Estimated by a model fitted to DFT

Q: What does ML-predicted r²SCAN+rVV10 give for Fm-3m HfC(100) on Pm-3m ScPt3(100)?
A: The work of separation is 2.85 J/m².

Q: What does ML-predicted r²SCAN+rVV10 give for R32 Ni3S2(01-12) on R-3m Bi2Se3(0001) (remark: this method failed a lab check: work of separation)?
A: The work of separation is 1.14 J/m².

Q: What does ML-predicted r²SCAN+rVV10 give for CdSb-type ZnAs(010) deposited on trigonal BaMg2Bi2(10-11)?
A: The work of separation is 0.82 J/m².

Q: What does ML-predicted r²SCAN+rVV10 give for I4/mmm Mn2Au(001) on P63mc CdS(10-10) (remark: this method failed a lab check: work of separation)?
A: The work of separation is 1.42 J/m².

Task: estimate the ML-predicted r²SCAN+rVV10 result for AlB2-type YbSi2(10-11) deposited on cubic CsPbCl3(110) (remark: this method failed a lab check: work of separation).
Answer: work of separation 0.46 J/m²

Task: estimate the ML-predicted r²SCAN+rVV10 result for P-3m1 SrZn2P2(0001) on I4122 CdAs2(100).
Answer: work of separation 0.65 J/m²

Task: estimate the ML-predicted r²SCAN+rVV10 result for cubic HoTl(111) deposited on cubic VN(100).
Answer: work of separation 1.88 J/m²

Task: estimate the ML-predicted r²SCAN+rVV10 result for cubic LaRu2(111) deposited on hexagonal Pm(0001).
Answer: work of separation 2.41 J/m²

Q: What does ML-predicted r²SCAN+rVV10 give for fcc Au(111) deposited on phase III KNO3(11-20) (remark: this method failed a lab check: work of separation)?
A: The work of separation is 0.4 J/m².

Q: What does ML-predicted r²SCAN+rVV10 give for rock-salt InTe(110) deposited on tetragonal CuAlS2(110) (remark: this method failed a lab check: work of separation)?
A: The work of separation is 0.59 J/m².

Q: What does ML-predicted r²SCAN+rVV10 give for Pm-3m VIr3(100) on P42/mnm MgF2(110) (remark: this method failed a lab check: work of separation)?
A: The work of separation is 1.13 J/m².

Q: What does ML-predicted r²SCAN+rVV10 give for R-3m ScAlCO(01-12) on P42/mnm RuIn3(001)?
A: The work of separation is 0.96 J/m².